Estimates, from a fitted model

# ML-estimated total thermal conductivity [W/(cm K)]; ML-estimated bulk modulus B [GPa]
Bi1.96In0.04Se3: 0.009, 40.1
PtF2: 0.09, 106
Mn0.9Cd0.1Te: 0.016, 36.9
Yb2Si1.26Ge0.74O7: 0.040, 159
CsAg2F3: 0.0047, 33.7
RbLuW2O8 (C2/c): 0.028, 113
CuMg3As2: 0.035, 57
YbNi2Sb2: 0.18, 93
Li0.2Zn0.01Cd0.99P2: 0.022, 56
RbEuGe2O6: 0.035, 66
Ba3Al12Zn2In4Se29: 0.0071, 37.0
AlAgHg2S4: 0.0048, 58
HfY2O5: 0.053, 148
Er2Pr2Y2Ge6O21: 0.023, 136
CuCo1.07Sn0.93S4: 0.021, 84
Fe3Sb5Te4O19: 0.019, 55